Estimates, from a fitted model

Columns: ML-estimated Young's modulus [GPa]; ML-estimated melting temperature [K]; ML-estimated bulk modulus [GPa]
Y6Ni2Al, 64, 1163, 57
Mg$_3$Sb$_{1.5}$Cu$_{0.343}$Tl$_{0.147}$Te$_{0.01}$, 63, 1082, 44
Au$_{0.95}$Cu$_{0.05}$, 80, 1283, 170
C7Cr3Hf13N11, 391, 2944, 270
DyCd, 74, 1447, 61
ZrScTaNbC$_4$ [Fm$\bar{3}$m], 444, 3281, 240
Si0.86Mg0.14, 134, 1171, 90
Zr$_3$Ni$_3$Ge$_2$Bi$_4$As$_2$, 97, 1206, 90
CuH$_5$SeN$_6$, 22.0, 430, 15
C$_4$NTaTi$_4$, 494, 3214, 270
Sb6MoRuO13, 60, 1028, 40
Ba3PtTi2O9, 163, 1835, 120
Cs$_2$SrFe$_2$N$_2$, 33.1, 963, 29
Ta$_{1.8}$Mn$_{1.2}$, 255, 2175, 210
KSrSClO4, 42.7, 1118, 36
MoTiLa, 64, 1330, 68
Ge$_{0.6}$Sn$_{0.4}$, 82, 761, 63
NiGa$_3$As$_2$, 106, 952, 80
Hf0.25B2Nb0.75, 544, 3305, 280
RuGe3, 179, 1297, 130
HoNiGe, 153, 1757, 110
Ta$_{0.4}$Fe$_{0.6}$, 272, 1982, 240
NaBTe$_2$H$_6$, 15.3, 516, 12
NaGdMgP$_2$, 88, 1556, 55